Approximate values from a learned model for real and hypothetical materials (not simulated directly):

Calculations on a-Si63C37 (at.%, ρ = 2.660 g/cm³) with ML-r²SCAN+rVV10 (remark: a learned potential made the glass) yield a Young's modulus E of 213 GPa.

With ML-HSE06+SOC, we obtain for the GaAsSb (Sb content 68.75%)/InAlAs (In content 12.5%) interface, (001) orientation, at the in-plane lattice constant of MgS0.5Se0.5 (remark: this method failed a lab check) a VBO (GaAs0.3125Sb0.6875 − In0.125Al0.875As) of 1.19 eV.

Calculations on ZrTi2O6 (space group P-31m) with ML-r2SCAN meta-GGA yield a conduction-band effective mass of 1.66 m0.

Calculations on VCa3O4 (space group I4/mmm) with ML-r²SCAN+U yield a modulus of elasticity in shear of 92 GPa.

With ML-HSE06 hybrid DFT, we obtain for amorphous La57As39Ti4 oxide (remark: a learned potential made the glass) a predicted energy gap including band tails of 5.01 eV.

Calculations on a (211)-oriented surface of Ni6Al9Nb5 (space group I23) with ML-r2SCAN meta-GGA yield a surface energy per unit area of 2.25 J/m².

Calculations on a-Si0.52Al0.48O1.215N0.363 with ML-r2SCAN meta-GGA (remark: a learned potential made the glass) yield a per-atom formation energy of -2.51 eV/atom.

With ML-r²SCAN with HSE06 band edges, we obtain for substitutional Sb on the As site (Sb_As) in Al2ZnSiAs4 (space group I-42m) (optimal growth conditions for forming the defect) (remark: further charges may be stable) a formation energy with the Fermi level at midgap of 0.41 eV.

With ML-r2SCAN meta-GGA, we obtain for Ca11Mn2In2WN14 (space group P1) an incompressibility of 90 GPa.

Calculations on a (010)-oriented surface of Cu3Ge2TeAs3Se2 (space group Cm) with an ML model of the study of adsorption in HSE06+D4 (starting from r²SCAN's structures) yield a HSE06+D4 adsorption energy of hydrogen of -0.25 eV.

Calculations on one platinum and one arsenic atom with their lattice sites swapped in Pt2As (space group I4/mmm) (charge: 0) with ML-r2SCAN meta-GGA yield a formation energy of a pair of neighbouring anti-site defects of 2.51 eV.

With an ML model of a learned potential, we obtain for a-Ge0.74La0.2Mg0.06O0.92N0.613 a ρ_mass of 4.64 g/cm^3.

With ML-r²SCAN+rVV10, we obtain for Na2Sc2NpSe6 (space group C2/m) an incompressibility of 37.2 GPa.

With ML-r²SCAN with HSE06 band edges, we obtain for the interface between MoRh3 and GaAs (110) (remark: this method failed a lab check) an n-SBH of 0.57 eV.

Calculations on Mg2InOsTe6 (space group P21/c) with ML-r2SCAN meta-GGA yield a predicted E_gap of 0.12 eV.

With ML-r²SCAN+rVV10, we obtain for a-Ga23Te29Se48 (remark: a learned potential made the glass) a mass density ρm of 4.99 g/cm^3.

With ML-HSE06+SOC, we obtain for the InAsSb (Sb content 12.5%)/In0.5Ga0.5As0.25Sb0.75 interface, (001) orientation, at the in-plane lattice constant of GaSb (remark: this method failed a lab check) a CBO (In0.5Ga0.5As0.25Sb0.75 − InAs0.875Sb0.125) of 0.53 eV.

Calculations on substitutional Pb on the Bi site (Pb_Bi) in bismuth orthogermanate (Bi4Ge3O12) (space group I-43d) with ML-DD-RSH-CAM (remark: further charges may be stable) yield an acceptor ionization energy (0/1-) of 1.83 eV.

Calculations on YPtP (space group P-6m2) with ML-r2SCAN meta-GGA yield an average linear thermal expansion coefficient at 300 K of 9.2 ppm/°C.

Calculations on Nb2Mn2MgO8 (space group Amm2) (300 K) with ML-r²SCAN+U yield a kL (no isotope scattering) of 3.9 W/(m K).

With ML-r2SCAN meta-GGA, we obtain for Zn2OS (space group I-42d) a total (electronic + ionic) dielectric constant of 9.7.

With ML-HSE06 hybrid DFT, we obtain for ZrBaSeO6 (space group P312) an ε_inf of 3.35.

With ML-r²SCAN+U+rVV10, we obtain for NpNiCl6 (space group P-31m) a predicted E_gap of 2.04 eV.

With ML-r2SCAN meta-GGA, we obtain for a neutral Sr vacancy (V_Sr) in Au4SrSi (space group Cmcm) (Sr-rich growth conditions) an E_form of 3.29 eV.